* Al2HgTe4 (space group No. 7): ML-r2SCAN low-frequency dielectric constant 11.9
* amorphous Ti40Se28Te26Sb6: ML-r2SCAN+rVV10 (remark: a learned potential made the glass) gravimetric density 5.09 g/cm^3
* CoCaSi2 (space group No. 166): ML-r2SCAN bulk modulus K 100 GPa
* InAl2Sb3 (space group C2), Sb on In's site: ML-HSE06 (remark: further charges may be stable) donor level (0/+) above Ev 0.78 eV
* B2TeS2 (space group No. 9), S-on-B antisite defect: ML-HSE06 (remark: further charges may be stable) acceptor level (-/0) above Ev 1.03 eV
* amorphous Ta0.6Er0.4O2.1/Ge7Sn interface: ML-r2SCAN with hybrid band edges (remark: a learned potential made the glass; this method failed a lab check; 4f levels left out) conduction band offset (CBO, Ta0.6Er0.4O2.1 relative to Ge7Sn) 2.53 eV
* interface of BaTi0.25Hf0.75O3 with LaIn0.75Sc0.25O3 grown on LaScO3(001): an ML model of a dielectric-dependent hybrid+SOC (remark: this method failed a lab check) VBO (BaHf0.75Ti0.25O3 − LaSc0.25In0.75O3) -0.25 eV
* MgTeO4 (space group No. 14): ML-r2SCAN ΔEf -1.78 eV atom⁻¹
* Nb2MgBa3O9 (space group No. 164), Ba-site Cs, in the growth that favours it most: ML-r2SCAN with HSE06 band edges (remark: further charges may be stable) defect formation enthalpy with the Fermi energy at midgap 0.70 eV
* Mo16N15 (space group P4/mmm): ML-r2SCAN G-modulus 204 GPa
* Zn2TeS (space group Cm), Li on Zn's site, in the growth that favours it most: ML-r2SCAN with HSE06 band edges (remark: further charges may be stable) defect formation enthalpy with the Fermi energy at midgap -0.21 eV
* Mg2CuAg2AsO6 (space group P63): ML-HSE06 estimated band gap Eg 1.48 eV
* SrMgCaF6 (space group P-31c), at 300 K: ML-r2SCAN+U κL (isotopically pure) 3.3 W/mK
* film of magnesium(0001) on yttrium hexaboride (111): ML-r2SCAN+rVV10 (remark: this method failed a lab check) reversible work per unit area to separate the interface into two free surfaces 1.27 J/m^2
* YPb3 on Si(001), with segregated Ge: ML-r2SCAN γ_int 0.50 J/m^2
* amorphous SiO2-TiO2-MgO (molar ratio 61:30:9): an ML model of a learned potential specific mass 2.66 g/cm^3